According to ML-r2SCAN+rVV10, C₈H₇CdClO₆ [P1̄, triclinic] has a CBM effective mass of 6.2 m_e. At the ML-DFT (r2SCAN) level, CaScBa₂Pd₄ [R3̄m, rhombohedral] shows a formation enthalpy of -0.61 eV/atom. According to ML-DFT (r2SCAN), CaZn₃S₄ [Cmc2₁, orthorhombic] has a CBM effective mass of 0.265 m_e. At the ML-r2SCAN+rVV10 level, Fr₄K₆NaTlI₁₂ [Amm2, orthorhombic] shows a predicted band gap of 3.57 eV. At the ML-r2SCAN with hybrid band edges level, AlGaAs₂ with a Zn₀.₇Zr₀.₃O₀.₇₉N₀.₃₄ overlayer (remark: a learned potential made the glass; this method failed a lab check) shows a CBO (insulator minus the semiconductor) of -0.32 eV. According to ML-DFT (r2SCAN), SrYCo₃Ge₂Pd [R3m, rhombohedral] has a formation enthalpy of -0.43 eV/atom. At the ML-RPBE level, Rb₃Ba₁₀Cu₂Ta₁₅O₅₀(111) [P2/m, monoclinic] shows a RPBE ΔE_ads(*N) of 1.41 eV. According to ML-DFT (r2SCAN), Ta in the Al matrix (T = 400 K) has a grain boundary segregation free energy of -0.33 eV. According to ML-r2SCAN+rVV10 with HSE06 band edges, a Cd monovacancy (VCd) in MgCdTe₂ [I4̄2d, tetragonal] (in the growth that favours it most) (remark: further charges may be stable) has a defect formation energy with EF halfway between the VBM and CBM of 1.36 eV. At the ML-DFT (r2SCAN) level, Y on top of ZrO₂ (remark: a learned potential made the glass; this method failed a lab check) shows an effective work function of 3.58 eV. According to ML-r2SCAN+rVV10, Fm-3m YSe(100) on P213 RuSi(100) (remark: this method failed a lab check) has an interfacial work of separation of 2.33 J m-2. According to ML-r2SCAN+U, Ba₅La₈Co₄O₂₁ [I4/m, tetragonal] has a shear modulus of 50 GPa. According to ML-r2SCAN+U and HSE06, Sr4MnCu5RuO12 [P-1] has an ε(0) of 13.8. At the ML-DD-RSH-CAM with spin-orbit coupling level, AgMgGaS₃ [Cm, monoclinic] shows a predicted band gap of 2.88 eV. According to ML-DFT (r2SCAN), TiV₂In₂(001) [I4/mmm, tetragonal] has a work function of 3.84 eV. According to ML-r2SCAN+rVV10 with HSE06 band edges, LaSn₃ (100) [Pm3̄m] on top of Mg₃Sb₂ (0001) [P3̄m1] (remark: this method failed a lab check) has an electron barrier height of 0.10 eV. At the ML-r2SCAN+rVV10 with HSE06 band edges level, Mo₃B₂ (110) [P4/mbm] on top of AlInN₂ (010) [Pmc2₁] [wurtzite (10-10)] (remark: this method failed a lab check) shows an electron barrier height of 0.43 eV. At the ML-DFT (r2SCAN) level, BaSc₁₂O₁₉ [P6₃mc, hexagonal] (at 300 K) shows an isotopically pure lattice thermal conductivity of 3.3 W/m-K. At the ML-DFT (r2SCAN) level, crystalline Nb₃YN₄ on top of Al₂O₃, interfacial oxygen 7 nm⁻² (remark: a learned potential made the glass) shows an unrelaxed work of separation of 3.88 J m-2. According to ML-r2SCAN+rVV10, Si₈In₄GaTe₈(101̄0) [P6₃/mmc, hexagonal] has a γ_surf of 0.62 J m-2. According to ML-DFT (r2SCAN), the (001) surface of BaPr2MnS5 [I4/mcm] (from the bulk band edges) (remark: 4f levels left out) has an ionization energy of 6.05 eV. At the ML-r2SCAN+U level, CsCa₃BiO₈(0001) [R3̄m, rhombohedral] shows an ionization energy of 3.77 eV. At the ML-r2SCAN+rVV10 with HSE06 band edges level, monolayer SnO on HfTe2 (remark: this method failed a lab check) shows an electron barrier height of 2.63 eV. At the ML-DFT (r2SCAN) level, amorphous Te54C46 at 2.481 g/cm³ (remark: a learned potential made the glass) shows an εs of 19.2.